Machine-learning estimates for materials that may not exist

| compound | space group | system | method | γ_surf [J m-2] |
|---|---|---|---|---|
| NaYSb2O7 | Imma | (100)-oriented surface | ML-r2SCAN | 1.6 |
| La2RuAg | P4/mmm | (113)-oriented surface | ML-r2SCAN | 0.8 |
| Ti4SnC3 | P63/mmc | (0001)-oriented surface | ML-r2SCAN | 1.9 |
| Ag3Sn | Imm2 | (010)-oriented surface | ML-r2SCAN | 0.7 |
| Mg4Zn12OS15 | R3m | (11-20)-oriented surface | ML-r2SCAN | 0.6 |
| Sc8Fe2Ga | C2/m | (20-1)-oriented surface | ML-r2SCAN | 1.3 |
| K2LiTiAs2 | Ibam | (010)-oriented surface | ML-r2SCAN+rVV10 | 0.2 |
| Li2In(HVO4)(VO4) | P21 | (011) surface | ML-r2SCAN | 0.6 |
| Mn3Ga16Mo | Immm | (121)-oriented surface | ML-r2SCAN | 1.0 |
| YBiO2Cl2 | Cc | (010)-oriented surface | ML-r2SCAN | 0.5 |
| Ge3AsP2 | C2/m | (601) surface | ML-r2SCAN | 0.2 |
| Co2NiRh3 | F-43m | (210)-oriented surface | ML-r2SCAN | 2.4 |